Estimated by a model fitted to DFT

ML-r2SCAN gives Sn substituting Zn and migrating via a Zn vacancy [0] in ZnTe (zinc-blende) a migration enthalpy of 1.59 eV.
estimated r2SCAN predicts that vacancy-mediated Sn_Si (V_Si partner) in fluorite-type NiSi2 has a migration barrier of 1.83 eV.
ML-estimated r2SCAN predicts that Co in interstitial configuration, q = +3 in La2O3 (P-3m1) (hexagonal) has a migration barrier of 1.48 eV.
ML-r2SCAN predicts that the I_P–V_P complex, q = +3 in zinc-blende InP has a migration barrier of 2.44 eV.
ML-estimated r2SCAN predicts that interstitial Sc atoms in charge state +1 in HfSiO4 (zircon-type) has a migration barrier of 0.28 eV.
estimated HSE06 predicts that the -2 state of Sc on Si moving with a neighbouring V_Si in 4H-SiC has a diffusion barrier of 3.76 eV.
ML-predicted r2SCAN gives the S_N-V_N pair in charge state +4 in wurtzite AlN a rate-limiting migration barrier of 3.12 eV.
ML-estimated HSE06 predicts that the +3 state of Br_i in LiTaO3 (rhombohedral) has a rate-limiting migration barrier of 1.9 eV.
surrogate r2SCAN gives B in interstitial configuration, q = +1 in α-quartz SiO2 a migration enthalpy of 1.66 eV.
estimated r2SCAN predicts that Lu atom at an interstitial site [+3] in tetragonal SrTiO3 has a migration energy of 2.07 eV.
estimated r2SCAN gives N migration by the interstitial mechanism in HfZrO4 (Pc) (ordered ferroelectric, charge +5) a migration barrier of 1.23 eV.
estimated r2SCAN predicts that the Mo interstitial, q = +6 in TiO2 (P42/mnm) (rutile) has a migration energy of 1.27 eV.
surrogate r2SCAN predicts that Sr atom at an interstitial site carrying total charge +2 in BAs (F-43m) (zinc-blende) has a migration enthalpy of 1.82 eV.
estimated r2SCAN gives Cr atom at an interstitial site carrying total charge +1 in WSe2 (P63/mmc) (bulk 2H) a long-range migration barrier of 1 eV.
surrogate r2SCAN predicts that the +3 state of interstitially diffusing In in GeO2 (rutile) has a migration barrier of 0.58 eV.
estimated r2SCAN predicts that the +1 state of the interstitial F atom in ZnO (wurtzite) has a diffusion barrier of 1.51 eV.
ML-estimated r2SCAN predicts that the interstitial Si atom carrying total charge +2 in bixbyite In2O3 has an activation energy for migration of 1.6 eV.
surrogate r2SCAN gives interstitial Ga atoms with charge +1 in cuprite Cu2O a migration enthalpy of 0.47 eV.
surrogate r2SCAN predicts that Sn_int [0] in CaF2 (Fm-3m) (fluorite-type) has a rate-limiting migration barrier of 0.81 eV.
surrogate r2SCAN predicts that Au_Si with a neighbouring V_Si in charge state +1 in silicon has a rate-limiting migration barrier of 1.28 eV.
estimated r2SCAN gives migration of interstitial bismuth in BN (P63/mmc) (hexagonal, charge +3) a migration energy of 0.72 eV.
ML-estimated r2SCAN gives substitutional Te on the O sublattice diffusing with a O vacancy in charge state 0 in monoclinic HfO2 a hopping barrier for long-range diffusion of 3.39 eV.
ML-predicted HSE06 gives Ta(i)(+3) in GaSb (zinc-blende) a diffusion barrier of 1.51 eV.
ML-predicted r2SCAN gives interstitial Cd atoms, q = 0 in Si2N2O (orthorhombic) an energy barrier for diffusion (excluding formation) of 0.61 eV.
surrogate r2SCAN gives Y_Ti with a neighbouring V_Ti in TiSi2 (C54) a migration barrier of 4.04 eV.
ML-predicted r2SCAN predicts that mobile interstitial Pd in charge state +3 in ZrO2 (P21/c) (monoclinic) has an energy barrier for diffusion (excluding formation) of 3.27 eV.
surrogate r2SCAN predicts that the +2 state of the C_N-V_N pair in Si3N4 (β-phase) has a diffusion barrier of 3.96 eV.
ML-HSE06 predicts that migration of the vanadium interstitial in Y3Al5O12 (Ia-3d, No. 230) (garnet, q=+5) has a migration barrier of 1.4 eV.
estimated r2SCAN predicts that interstitially diffusing H [-1] in rhombohedral LaAlO3 has a migration enthalpy of 1.04 eV.
ML-estimated HSE06 gives the 0 state of vacancy-assisted Ge on Zn sites (with V_Zn) in ZnS (zinc-blende) an energy barrier for diffusion (excluding formation) of 1.85 eV.
ML-HSE06 gives Ag_Mg with a neighbouring V_Mg, q = -2 in MgO (Fm-3m) (rock-salt) a diffusion barrier of 2.13 eV.
ML-r2SCAN gives Na on the Al site paired with a Al vacancy carrying total charge -5 in θ-Al2O3 a migration enthalpy of 2.64 eV.